Surrogate-model predictions

According to ML-estimated r2SCAN+rVV10, the CoSi2(110)/NdTe(100) interface has a W_sep of 1.79 J/m2.